Hf2Si on AlGaN2(10-10) was studied in ML-r2SCAN with HSE06 band edges (remark: this method failed a lab check), where its electron barrier equals 1.35 eV. Within ML-r2SCAN with HSE06 band edges, a film of ZrRh3 on BeTe(001) (remark: this method failed a lab check) is found to have an electron barrier of 1.91 eV. Within ML-r2SCAN with HSE06 band edges, a film of BePd on BP(001) (remark: this method failed a lab check) is found to have an electron barrier of 1.25 eV. Within ML-r2SCAN with HSE06 band edges, Ti2Ga on 6H-SiC(0001) (remark: this method failed a lab check) is found to have an electron barrier of 0.69 eV. a film of MoB on Si(111) was studied in ML-r2SCAN with HSE06 band edges (remark: this method failed a lab check), where its electron barrier equals 0.59 eV. a film of Nb3Ga2 on BeTe(001) was studied in ML-r2SCAN with HSE06 band edges (remark: this method failed a lab check), where its electron barrier equals 1.95 eV. Within ML-r2SCAN with HSE06 band edges, a film of TiZn3 on diamond(001) (remark: this method failed a lab check) is found to have an electron barrier of 3.98 eV. Within ML-r2SCAN with HSE06 band edges, a film of YB12 on ZnS(110) (remark: this method failed a lab check) is found to have an electron barrier of 1.10 eV. a film of LaOs2 on ZnO(000-1) was studied in ML-r2SCAN with HSE06 band edges (remark: this method failed a lab check), where its electron barrier equals 0.10 eV. Within ML-r2SCAN with HSE06 band edges, a film of LaPd3 on GaN(0001) (remark: this method failed a lab check) is found to have an electron barrier of 0.97 eV. Within ML-r2SCAN with HSE06 band edges, YCo5 on Si(111), with segregated C (remark: this method failed a lab check) is found to have an electron barrier of 0.48 eV. Within ML-r2SCAN with HSE06 band edges, a film of Yb on diamond(001) (remark: this method failed a lab check) is found to have an electron barrier of 4.45 eV. ReB2 on AlGaSb2(001) was studied in ML-r2SCAN with HSE06 band edges (remark: this method failed a lab check), where its electron barrier equals 0.46 eV. a film of Ni3Sb on Si(110) was studied in ML-r2SCAN with HSE06 band edges (remark: this method failed a lab check), where its electron barrier equals 0.52 eV. Within ML-r2SCAN with HSE06 band edges, a film of HfIr3 on 6H-SiC(0001) (remark: this method failed a lab check) is found to have an electron barrier of 1.18 eV. Within ML-r2SCAN with HSE06 band edges, a film of Ti2Ga3 on AlSb(110) (remark: this method failed a lab check) is found to have an electron barrier of 0.87 eV. Within ML-r2SCAN with HSE06 band edges, La5Si3 on SiGe(110) (remark: this method failed a lab check) is found to have an electron barrier of 0.66 eV. a film of TaIr3 on In2AsP(110) was studied in ML-r2SCAN with HSE06 band edges (remark: this method failed a lab check), where its electron barrier equals -0.08 eV. a film of OsO2 on ZnS(001) was studied in ML-r2SCAN with HSE06 band edges (remark: this method failed a lab check), where its electron barrier equals 2.02 eV. a film of BePd on diamond(110) was studied in ML-r2SCAN with HSE06 band edges (remark: this method failed a lab check), where its electron barrier equals 4.31 eV. Within ML-r2SCAN with HSE06 band edges, a film of MoB on AlN(000-1) (remark: this method failed a lab check) is found to have an electron barrier of 2.37 eV. a film of MoIr3 on ZnSe(001) was studied in ML-r2SCAN with HSE06 band edges (remark: this method failed a lab check), where its electron barrier equals 1.51 eV. a film of Ta5B6 on diamond(001) was studied in ML-r2SCAN with HSE06 band edges (remark: this method failed a lab check), where its electron barrier equals 4.32 eV. Within ML-r2SCAN with HSE06 band edges, a film of Ag3In on BeTe(001) (remark: this method failed a lab check) is found to have an electron barrier of 1.93 eV.